Surrogate-model predictions

compound; theory; remark; W_sep [J/m2]
hexagonal Ti2GaC(0001) deposited on triclinic HfZrO4(001) [baddeleyite (001)]; ML-estimated r²SCAN+rVV10; this method failed a lab check: work of separation; 3.19
α-Pt2Si(101) deposited on cubic Laves phase YPt2(111); ML-estimated r²SCAN+rVV10; -; 3.3